Values estimated by a neural network for known or invented materials (not calculations)

[ML-r2SCAN] La3Zn2Sn7 (space group Cmmm): Im ε_inter at ħω = 2 eV = 23
[ML-r2SCAN] YAu2Ge (space group Fm-3m): Im ε_inter at ħω = 2 eV = 17
[ML-r2SCAN] Sr4NbZn5 (space group P4/mmm): Im ε_inter at ħω = 2 eV = 12
[ML-r2SCAN] Zr2SnSi2 (space group C2/m): Im ε_inter at ħω = 2 eV = 22
[ML-r2SCAN] La2RhRu3Ga4 (space group P-4m2): Im ε_inter at ħω = 2 eV = 21
[ML-r2SCAN] La2YSc10Al14Pt3 (space group Pm): Im ε_inter at ħω = 2 eV = 22
[ML-r2SCAN] Ba2Cu5Si6Pt5 (space group I4132): Im ε_inter at ħω = 2 eV = 16
[ML-r2SCAN] Zr8NiRu4 (space group P6/mmm): Im ε_inter at ħω = 2 eV = 26
[ML-r2SCAN] Ba3InAg6Sn4Rh2 (space group I4/mmm): Im ε_inter at ħω = 2 eV = 10
[ML-r2SCAN] NbNiAuZn (space group P4mm): Im ε_inter at ħω = 2 eV = 15
[ML-r2SCAN] YMg3 (space group P63/mmc): Im ε_inter at ħω = 2 eV = 14
[ML-r2SCAN] ZrPd6In (space group P4/mmm): Im ε_inter at ħω = 2 eV = 38
[ML-r2SCAN] Ti6TaMo2 (space group C2/m): Im ε_inter at ħω = 2 eV = 22
[ML-r2SCAN] Al2RhZn (space group P21/m): Im ε_inter at ħω = 2 eV = 18
[ML-r2SCAN] LaGe10Zn2 (space group Fmmm): Im ε_inter at ħω = 2 eV = 29
[ML-r2SCAN] YScRhNi (space group F-43m): Im ε_inter at ħω = 2 eV = 9